Crystal & Symmetry & Case & Method & Remark & Ionization energy [eV] \\
\hline
Ga3AsS3 & Pc, no. 7 & (10-1) surface plane & ML-r²SCAN & - & 6.12 \\
Y2TeO6 & P4_2/mnm, no. 136 & (110) surface plane & ML-r²SCAN & - & 6.70 \\
Li2ZnMg(PO4)2 & P-3, no. 147 & (0001) surface plane & ML-r²SCAN & - & 6.69 \\
MoSiO5 & P4/n, no. 85 & (110) surface plane & ML-r²SCAN+rVV10 & - & 8.57 \\
CaH(OH) & P2_1, no. 4 & (100) surface plane & ML-r²SCAN+rVV10 & - & 5.23 \\
Ca2MgGe2O7 & P-42_1m, no. 113 & (101) surface plane & ML-r²SCAN & - & 6.04 \\
Al2(CN2)3 & R-3c, no. 167 & (01-12) surface plane & ML-r²SCAN & - & 6.88 \\
La2Si2O7 & P2_1/c, no. 14 & (001) surface plane & ML-r²SCAN & - & 6.52 \\
Cs8KRb7Sb16O32 & C2, no. 5 & (001) surface plane & ML-r²SCAN & - & 3.66 \\
Dy2CdS4 & Fd-3m & (311) surface & ML-r²SCAN & 4f levels left out & 5.29 \\
FNaTeO3 & P-3, no. 147 & (0001) surface plane & ML-r²SCAN & - & 7.68 \\
Fe4Co2GeS8 & R3, no. 146 & (0001) surface plane & ML-GGA-PBEsol & - & 5.12 \\
InScI4 & Pnna, no. 52 & (100) surface plane & ML-r²SCAN+rVV10 & - & 5.78 \\
GeMoWO6 & Pmn2_1, no. 31 & (210) surface plane & ML-r²SCAN+U+rVV10 & - & 5.99 \\
PtS & Fm-3m, no. 225 & (100) surface plane & ML-r²SCAN & - & 5.52 \\
Al2Ga3As3S3 & Pmm2, no. 25 & (010) surface plane & ML-r²SCAN+rVV10 & - & 6.13 \\